Formula & Symmetry & Method & ΔE_f [eV/atom] \\
\hline
Ba8Sr4P18S2N36O & P-3m1 & ML-r²SCAN+rVV10 & -1.2 \\
rhombohedral YAl10Sb & R3, No. 146 & ML-r2SCAN & -0.1 \\
monoclinic Na6Lu8S12(S2)3 & P2_1/c, No. 14 & ML-r2SCAN & -1.9 \\
Nb2Fe4Si3Ni8GeW4 & P4mm & ML-r2SCAN & -0.2 \\
La15TaTe8O48 & Cm & ML-HSE06 & -2.5 \\
trigonal NbSeF2 & P3, No. 143 & ML-r2SCAN & -2.4 \\
tetragonal LaRhGeN & P4/nmm, No. 129 & ML-r2SCAN & -1.1 \\
Er3NiPd & R3 & ML-r2SCAN & -0.6 \\
tetragonal C5Ga2Au & P4/ncc, No. 130 & ML-r2SCAN & 0.2 \\
cubic In2Pd2O7 & Fd-3m, No. 227 & ML-r2SCAN & -1.2 \\
tetragonal La5Mg2In & I4/mmm, No. 139 & ML-r2SCAN & -0.2 \\
Cs2Pd2Hg & Pm & ML-r²SCAN+rVV10 & -0.1 \\
trigonal ordered TaGe0.25Si1.75 & P3_212, No. 153 & ML-r2SCAN & -0.4 \\
orthorhombic CoVS2 & Pnma, No. 62 & ML-rev-vdW-DF2 & -0.8 \\
BaCuMnTe3 & Cmcm & ML-r²SCAN+rVV10 & -0.9 \\
tetragonal Zn2GaSn & I-42d, No. 122 & ML-r2SCAN & 0.1 \\